To the reader: each result here is what a machine-learned model estimates the named functional would give, not a calculation or measurement. Some random noise has been added.

Going by ML-predicted HSE06, the binding energy E_b for neutral defects (energy cost of separating the pair) for a pair made of substitutional H on the O site and Fe at an interstitial site (H_{O}–Feᵢ) in monoclinic gallium(III) oxide should be 1.6 eV.
Note on Bi substituting for Si at the Si(110) face beneath a layer of PdSi (MnP type) (remark: an idealized interface): best-site segregation energy (interface minus semiconductor interior) with ML-predicted r²SCAN is -1.0 eV.
The ML-predicted HSE06 prediction for the binding energy of the complex for neutral pair from neutral constituents (positive means attraction) of a pair made of an interstitial zirconium atom and substitutional tungsten on the germanium site in zinc-blende Si₀.₅Ge₀.₅ (atomically ordered alloy) is about 2.02 eV.
For Si-site Ag paired with an interstitial W atom in hafnon (HfO₄Si), the E_bind (neutral pair from neutral constituents, > 0 is attractive) expected from ML-predicted HSE06 is 8.79 eV.
According to ML-predicted r²SCAN+rVV10, the work of separation (relaxed, with the impurity staying on whichever surface gives the lower energy) for the In(101)/Si2N2O(010) interface after the addition of 1.4e15 H atoms per square centimetre (remark: this method failed its lab check) equals 0.39 J m-2.
[ML-predicted HSE06] The binding energy E<sub>b</sub> (neutral defects, isolated defects minus complex) for the C<sub>O</sub>-Ta<sub>i</sub> associate in monoclinic ZrO<sub>2</sub> is 5.64 eV.
Result for Hf at an interstitial site bound to a vacancy decorated with four Te on adjacent substitutional sites in Si, ML-predicted HSE06 level, capture energy (drop in energy on adding one neutral interstitial to the neutral cluster): 0.4 eV.
For a system consisting of a layer of Pt(001) on a substrate of Y2Si2O7(110) with Cl impurities at 1.1e15 cm⁻² sandwiched between them (remark: not checked against measurements), the ML-predicted r²SCAN work of separation (relaxed separated slabs minus the joined interface, per unit area, with the impurity on its preferred side) is 0.1 J m-2.
When C-terminated WC(0001) coated with Pd(001), with 0.25 ML of O at the boundary (remark: this method has passed no lab check, and failed one on pairs that react) is treated with ML-predicted r²SCAN+rVV10, the relaxed work of adhesion is 3.0 J m-2.
System: Pt(111) on Nb2O5(111) with 3.0e14 Ti atoms per square centimetre between them (remark: not checked against measurements); functional: ML-predicted r²SCAN; work of separation: about 1.9 J m-2.
ML-predicted HSE06 | interstitial Fe complexed with substitutional Ca on the Ge site in zinc-blende Si0.5Ge0.5 (ordered alloy) | binding energy (positive if they attract) (between neutral defects) | 2.4 eV
We report the ML-predicted r²SCAN work of separation for a layer of NiAl(110) on a substrate of LaAlO3(10-10) with a sheet density of 1.0e15 H atoms per cm² sandwiched between them (remark: not checked against measurements) as about 0.6 J m-2.
For reference, the ML-predicted HSE06 binding energy Eb for neutral pair from neutral constituents (positive = bound) for substitutional F on the Si site complexed with Sc at an interstitial site in zinc-blende SiGe (modeled as an ordered alloy) is 3.3 eV.
For Bi(0001) deposited over S at a dose of 2.8e14 cm^-2 on MgO(001) (remark: this method failed a lab check: a work of adhesion's change between two substrates), ML-predicted r²SCAN+rVV10 gives the interfacial work of separation as 0.4 J m-2.
For a system consisting of an interface holding Cl at a coverage of 1/3 ML between Ir(001) and RuB2(110) (remark: not checked against measurements), the ML-predicted r²SCAN relaxed work of adhesion is 0.5 J m-2.
Density functional theory with ML-predicted r²SCAN+rVV10 puts the relaxed work of separation (impurity left on the energetically preferred surface) for Au(111) on LiTaO3(10-10) with S at 11.4 atoms per nm² where the two meet (remark: this method failed a lab check: a work of adhesion's change between two substrates) at about 0.5 J m-2.
